| crystal | symmetry | functional | electron-phonon resistivity at 300 K [uOhm cm] |
|---|---|---|---|
| rhodium platinum silicide (RhPt3Si4) | #6 | ML-r2SCAN meta-GGA | 33 |
| Cu4Te3S | #31 | ML-r2SCAN meta-GGA | 53 |